AgIrTe4 in P2/m
functional: ML-r2SCAN+rVV10
(ρλ)_max (worst transport axis): 89 ×10⁻¹⁶ Ω m²

Ba4Mn9Nb2Se8S12 in Amm2
functional: ML-r²SCAN
(ρλ)_max (worst transport axis): 566 ×10⁻¹⁶ Ω m²

Na4UPu3S8 in R-3m
functional: ML-r²SCAN
(ρλ)_max (worst transport axis): 649 ×10⁻¹⁶ Ω m²

Mg3Rh3Al2B in P-62m
functional: ML-r²SCAN
(ρλ)_max (worst transport axis): 26.4 ×10⁻¹⁶ Ω m²

Au8In3Ga2 in C2/m
functional: ML-r²SCAN
(ρλ)_max (worst transport axis): 17.9 ×10⁻¹⁶ Ω m²

Ba3PdGa3 in C2/m
functional: ML-r²SCAN
(ρλ)_max (worst transport axis): 71 ×10⁻¹⁶ Ω m²

Sc5AuGa4 in P4/mmm
functional: ML-r²SCAN
(ρλ)_max (worst transport axis): 40.2 ×10⁻¹⁶ Ω m²

Sb3Ga2 in P4/mbm
functional: ML-r²SCAN
(ρλ)_max (worst transport axis): 28.1 ×10⁻¹⁶ Ω m²

AuGe5 in Cmmm
functional: ML-r²SCAN
(ρλ)_max (worst transport axis): 17.0 ×10⁻¹⁶ Ω m²

Sc2HfTiS4 in P2/m
functional: ML-r²SCAN
(ρλ)_max (worst transport axis): 15.8 ×10⁻¹⁶ Ω m²

Al12Fe10Cu3Ag4S4 in Immm
functional: ML-r²SCAN
(ρλ)_max (worst transport axis): 104 ×10⁻¹⁶ Ω m²

La3NiAl3Ge2 in P-62m
functional: ML-r²SCAN
(ρλ)_max (worst transport axis): 31.1 ×10⁻¹⁶ Ω m²

Al5SiSnHg5 in Cmmm
functional: ML-r²SCAN
(ρλ)_max (worst transport axis): 19.5 ×10⁻¹⁶ Ω m²

PtZnAl5 in P4/mmm
functional: ML-r²SCAN
(ρλ)_max (worst transport axis): 13.1 ×10⁻¹⁶ Ω m²

Ca2Mo2Si2Bi in C2/m
functional: ML-r²SCAN
(ρλ)_max (worst transport axis): 66 ×10⁻¹⁶ Ω m²

PbBi2S6 in P-31m
functional: ML-r²SCAN
(ρλ)_max (worst transport axis): 88 ×10⁻¹⁶ Ω m²